YIF3 (C2/m) by ML-r²SCAN+rVV10 → electron effective mass 1.09 electron masses
Si$_{20}$S$_{16}$Br$_{15}$Cl$_5$O$_{24}$ (P$\bar{1}$, No. 2) by ML-r²SCAN+rVV10 → electron effective mass 11.1 electron masses
Cs2K4CdSnTe4S2 (I-42m) by ML-r²SCAN+rVV10 → electron effective mass 0.44 electron masses
Na$_4$ZnTeO$_6$ (P$\bar{1}$, No. 2) by ML-r²SCAN+U → electron effective mass 0.40 electron masses
C$_8$H$_8$Ag$_2$N$_6$O$_{11}$Zn (P$\bar{1}$, No. 2) by ML-r²SCAN+rVV10 → electron effective mass 9.7 electron masses
Sc$_2$S$_3$ (discandium trisulfide) (R$\bar{3}$c, No. 167) by ML-DFT-r2SCAN → electron effective mass 1.43 electron masses
Rb$_4$Gd$_4$MgCd$_3$Se$_{12}$ (Cmcm, No. 63) by ML-r²SCAN+rVV10 → electron effective mass 1.91 electron masses
Sc(TeO3)F (Pnna) by ML-DFT-r2SCAN → electron effective mass 1.48 electron masses